Estimates for ideal, clean interfaces

estimated r²SCAN+rVV10 run on cubic BN(110) covered by hexagonal Cd(0001) (remark: this method failed a lab check: work of separation) finished: separation work = 0.5 J/m2
estimated r²SCAN+rVV10 run on Fm-3m Ag(110) on Fm-3m PbTe(110) (remark: this method failed a lab check: work of separation) finished: separation work = 1 J/m2
estimated r²SCAN+rVV10 run on orthorhombic Pd7Se4(010) covered by cubic Co(100) finished: separation work = 2.8 J/m2
estimated r²SCAN+rVV10 run on P6/mmm LaCu2(0001) on I-4 Ni3P(110) finished: separation work = 2.6 J/m2
estimated r²SCAN+rVV10 run on Pd(001) in contact with C(111) (diamond type) (remark: this method failed its lab check) finished: ideal work of separation (W_sep) = 2.2 J/m2
estimated r²SCAN+rVV10 run on tetragonal SrMoO4(112) covered by cubic Nb3Au(100) (remark: this method failed a lab check: work of separation) finished: separation work = 1.8 J/m2
estimated r²SCAN+rVV10 run on orthorhombic ZrGe2(010) covered by cubic PdCu3(111) finished: separation work = 3.1 J/m2
estimated r²SCAN+rVV10 run on cubic HoTl(110) covered by tetragonal TiAl(001) finished: separation work = 3 J/m2
estimated r²SCAN+rVV10 run on orthorhombic OsAs2(010) covered by hexagonal C(0001) (remark: this method failed a lab check: work of separation) finished: separation work = 0.4 J/m2
estimated r²SCAN+rVV10 run on Pnma NiGe(001) on P4/mmm CuAu(110) finished: separation work = 2.4 J/m2
estimated r²SCAN+rVV10 run on orthorhombic Pd3Te2(010) covered by cubic NdSb(100) finished: separation work = 1.4 J/m2
estimated r²SCAN+rVV10 run on cubic CoAl2O4(111) covered by monoclinic SnNb2O6(100) finished: separation work = 0.8 J/m2
estimated r²SCAN+rVV10 run on Pm-3n V3Sb(111) on R-3m Ge4As2Te7(0001) (remark: this method failed a lab check: work of separation) finished: separation work = 2.8 J/m2
estimated r²SCAN+rVV10 run on cubic LiBr(110) covered by hexagonal Tc(0001) (remark: this method failed a lab check: work of separation) finished: separation work = 0.7 J/m2
estimated r²SCAN+rVV10 run on tetragonal Cu2WS4(001) covered by cubic SrPd2(110) (remark: this method failed a lab check: work of separation) finished: separation work = 1.3 J/m2
estimated r²SCAN+rVV10 run on hexagonal BN(0001) covered by rhombohedral KPrS2(0001) finished: separation work = 0.2 J/m2
estimated r²SCAN+rVV10 run on orthorhombic Rb2ZnCl4(010) covered by rhombohedral LaAlO3(10-14) finished: separation work = 0.8 J/m2
estimated r²SCAN+rVV10 run on rhombohedral TlSbTe2(0001) covered by hexagonal V2AlC(0001) (remark: this method failed a lab check: work of separation) finished: separation work = 0.9 J/m2
estimated r²SCAN+rVV10 run on Fm-3m CoSi2(110) on C2/c Ta2O5(100) (remark: this method failed a lab check: work of separation) finished: separation work = 1 J/m2
estimated r²SCAN+rVV10 run on cubic KBr(100) covered by orthorhombic Pt2Ge3(001) (remark: this method failed a lab check: work of separation) finished: separation work = 0.3 J/m2
estimated r²SCAN+rVV10 run on hexagonal MgTe(10-10) covered by orthorhombic ZrPtGe(001) (remark: this method failed a lab check: work of separation) finished: separation work = 1.1 J/m2
estimated r²SCAN+rVV10 run on tetragonal Pd4S(100) covered by hexagonal TaGe2(0001) finished: separation work = 3.7 J/m2
estimated r²SCAN+rVV10 run on Pm-3m PdCu3(110) on C2/m CuAl(11-2) finished: separation work = 3.5 J/m2
estimated r²SCAN+rVV10 run on tetragonal ZrS(001) covered by cubic ThN(100) finished: separation work = 1.8 J/m2
estimated r²SCAN+rVV10 run on cubic KCl(100) covered by cubic ZnSe2(100) finished: separation work = 0.3 J/m2
estimated r²SCAN+rVV10 run on tetragonal CoSn2(110) covered by cubic ErMg(111) finished: separation work = 3.2 J/m2
estimated r²SCAN+rVV10 run on orthorhombic Cu3Ge(001) covered by cubic Ta(100) finished: separation work = 3.8 J/m2
estimated r²SCAN+rVV10 run on cubic HfRu(110) covered by hexagonal Pm(0001) finished: separation work = 3.2 J/m2
estimated r²SCAN+rVV10 run on trigonal SnS2(0001) covered by hexagonal Ti2AlC(0001) (remark: this method failed a lab check: work of separation) finished: separation work = 3.9 J/m2
estimated r²SCAN+rVV10 run on orthorhombic GeS(100) covered by orthorhombic Ni2Si(101) (remark: this method failed a lab check: work of separation) finished: separation work = 1.6 J/m2
estimated r²SCAN+rVV10 run on orthorhombic Te2SO7(110) covered by hexagonal Ni3N(10-11) (remark: this method failed a lab check: work of separation) finished: separation work = 1.7 J/m2
estimated r²SCAN+rVV10 run on cubic VN(100) covered by cubic TaC(100) finished: separation work = 1.7 J/m2